Values estimated by a neural network for materials that may not exist (not first-principles results).

When a Hf vacancy (VHf) in ordered Hf0.5Zr0.5O2 (space group #65) is calculated with ML-r2SCAN with HSE06 band edges (remark: further charges may be stable), the (0/+) level relative to the valence band maximum is 0.9 eV.

When SrTiV2O8 (space group #164) is calculated with ML-r²SCAN, the ε_s is 24.

When Mg12Al16Sn8Pd9 (space group #187) is calculated with ML-r²SCAN, the predicted energy gap is 0.0 eV.

When a-GeSiSeS (atomic ratio Ge:Si:Se:S = 9:13:59:19) is calculated with ML-r2SCAN+D3 (remark: a learned potential made the glass), the predicted bandgap without tail states is 2.0 eV.

When the (001) Sc3FeGa3 surface (space group #12) is calculated with ML-r²SCAN, the specific surface energy is 1.4 J/m².

We ran ML-GGA-PBEsol on MnAl2CuB2W4 (space group #115) and found that its intrinsic resistivity at 300 K is 41 micro-ohm cm.

We ran ML-r²SCAN on a-Si–La–O–N (33.8 at.% Si, 1.8 at.% La, 52.8 at.% O and 11.6 at.% N) (remark: a learned potential made the glass) and found that its static dielectric constant is 5.5.

We ran ML-r²SCAN on CaAlO(BO3) (space group #37) and found that its hole effective mass is 11 m₀.

We ran ML-r²SCAN on the (231) MnRu4 surface (space group #87) and found that its work function is 4.5 eV.

We ran ML-r²SCAN on Zn4Hg2Ge9O24 (space group #2) and found that its enthalpy of formation is -1.6 eV per atom.

We ran ML-r2SCAN+rVV10 on the (114) Zn2MnWS6 surface (space group #123) and found that its specific surface energy is 0.4 J/m².

When Na2BeGeO4 (space group #82) is calculated with ML-r²SCAN, the bulk modulus B_0 is 94 GPa.

When CsF (100)/ZnF2 (100) is calculated with ML-r2SCAN+rVV10 with HSE06 band edges, the barrier height for holes going from CsF to ZnF2 is 2.7 eV.

When Ba4BiInO8 (space group #65) is calculated with ML-HSE, the predicted energy gap is 2.8 eV.

When Dy2O3 (110) with a LaRh2 (110) overlayer is calculated with ML-r2SCAN+rVV10 with HSE06 band edges (remark: this method failed a lab check; 4f levels left out), the n-type barrier height is 1.5 eV.

When Ga vacancy (V_Ga) diffusion in BaGa2TiO6 (space group #15) (ion charge: 2, path: the easiest) is calculated with ML-HSE06 on a learned potential's paths, the migration barrier is 1.2 eV.

When the (10-1) surface of AuAlSe2 (space group C2) is calculated with ML-r²SCAN, the IP is 6.0 eV.

When the (110) Rh2MnGa surface (space group #225) is calculated with ML-r²SCAN, the specific surface energy is 1.9 J/m².

When a Sb dopant on a Hf site (SbHf) in Mg2Hf5O12 (space group #2) (in the growth that favours it most) is calculated with ML-r2SCAN with HSE06 band edges (remark: further charges may be stable), the defect formation energy at mid-gap is 0.7 eV.

We ran ML-r²SCAN on LuScGa4Pb2 (space group #65) and found that its bulk modulus B_0 is 64 GPa.

We ran ML-HSE06 with spin–orbit coupling on the junction between ZnCdS (Zn content 68.75%) and In0.0625Al0.4375Ga0.5As0.8125P0.1875, pseudomorphic on Ge(110) (remark: this method failed a lab check) and found that its barrier height for electrons going from Zn0.6875Cd0.3125S to In0.0625Al0.4375Ga0.5As0.8125P0.1875 is 0.6 eV.

We ran ML-GW (G0W0@HSE06) on C4H18B12 (space group #15) and found that its predicted energy gap is 7.5 eV.

We ran ML-r2SCAN+rVV10 on ordered Hf0.5Zr0.5Br4 (space group #7) and found that its hole effective mass is 4 m₀.

We ran ML-r2SCAN+rVV10 on C4H12FeN10Se4 (space group #15) and found that its hole effective mass is 9 m₀.